Surrogate-model predictions

Formula; Functional; Remark; Ideal work of separation [J/m^2]
rhombohedral PdCoO2(0001) deposited on cubic CdS(111)B; ML-r2SCAN+rVV10; this method failed a lab check: work of separation; 2.67